Learned estimates of DFT results for materials that may not exist

orthorhombic Ho(OH)2Br in No. 62 / ML-r2SCAN / vibrational energy at 0 K 136 meV atom⁻¹
tetragonal Ti2Ni2InBi in No. 122 / ML-r2SCAN / vibrational energy at 0 K 33 meV atom⁻¹
hexagonal Zn3Si in No. 194 / ML-r2SCAN / vibrational energy at 0 K 27 meV atom⁻¹
rhombohedral SrCdSe2 in No. 166 / ML-r²SCAN+rVV10 / vibrational energy at 0 K 20 meV atom⁻¹
PoCl4 in I4/mmm / ML-r²SCAN+rVV10 / vibrational energy at 0 K 25 meV atom⁻¹
hexagonal GdCo3ZnB in No. 191 / ML-r2SCAN / vibrational energy at 0 K 42 meV atom⁻¹
tetragonal strontium peroxide (SrO2) in No. 139 / ML-r2SCAN / vibrational energy at 0 K 52 meV atom⁻¹
Mg2CdZn2Te5 in I-4m2 / ML-r²SCAN+rVV10 / vibrational energy at 0 K 25 meV atom⁻¹
orthorhombic Tl(O2)F in No. 20 / ML-r2SCAN / vibrational energy at 0 K 53 meV atom⁻¹
orthorhombic PtCrRhS4 in No. 74 / ML-r2SCAN / vibrational energy at 0 K 46 meV atom⁻¹
InGaThBr6 in P-31c / ML-r²SCAN+rVV10 / vibrational energy at 0 K 16 meV atom⁻¹
triclinic YErSi9Ni7Ir in No. 2 / ML-r2SCAN / vibrational energy at 0 K 46 meV atom⁻¹
hexagonal Sc3MnGaS7 in No. 173 / ML-r2SCAN / vibrational energy at 0 K 41 meV atom⁻¹
MgCr2(SO4)2F2 in P-1 / ML-r²SCAN+U / vibrational energy at 0 K 86 meV atom⁻¹
Li7BiSbCl15 in P3m1 / ML-r2SCAN / vibrational energy at 0 K 33 meV atom⁻¹
orthorhombic SrZnS2 in No. 31 / ML-r²SCAN+rVV10 / vibrational energy at 0 K 33 meV atom⁻¹
trigonal Al2B in No. 162 / ML-r2SCAN / vibrational energy at 0 K 66 meV atom⁻¹
rhombohedral InLu(BO3)2 in No. 148 / ML-r2SCAN / vibrational energy at 0 K 96 meV atom⁻¹
monoclinic AuGaO2 in No. 12 / ML-r²SCAN+U / vibrational energy at 0 K 60 meV atom⁻¹
tetragonal EuBeSe2 in No. 122 / ML-r²SCAN+rVV10 / vibrational energy at 0 K 36 meV atom⁻¹
Y3WN5 in R-3m / ML-r²SCAN+rVV10 / vibrational energy at 0 K 65 meV atom⁻¹
Li2Mg2Ge4O11 in P212121 / ML-r2SCAN / vibrational energy at 0 K 77 meV atom⁻¹
MgZn3O4 in P3m1 / ML-r2SCAN / vibrational energy at 0 K 63 meV atom⁻¹
Rb3LiCd2F9 in P-3m1 / ML-r2SCAN / vibrational energy at 0 K 33 meV atom⁻¹
orthorhombic ordered Ca2Si0.5Ge0.5 in No. 29 / ML-r2SCAN / vibrational energy at 0 K 29 meV atom⁻¹
cubic LaSc4Al8 in No. 218 / ML-r2SCAN / vibrational energy at 0 K 40 meV atom⁻¹
MgGa2Ni2Sb2SeS2 in Pmmn / ML-r²SCAN+rVV10 / vibrational energy at 0 K 34 meV atom⁻¹
hexagonal Ba2MgSi6N2O12 in No. 186 / ML-r2SCAN / vibrational energy at 0 K 93 meV atom⁻¹
triclinic Hf3CoTe3S3 in No. 1 / ML-r2SCAN / vibrational energy at 0 K 31 meV atom⁻¹
orthorhombic La12In11Ge3C2 in No. 63 / ML-r2SCAN / vibrational energy at 0 K 22 meV atom⁻¹
triclinic Ca2Te2RuAu2Se11 in No. 1 / ML-r²SCAN+rVV10 / vibrational energy at 0 K 25 meV atom⁻¹
monoclinic Tl2Zn2O3 in No. 15 / ML-r²SCAN+rVV10 / vibrational energy at 0 K 42 meV atom⁻¹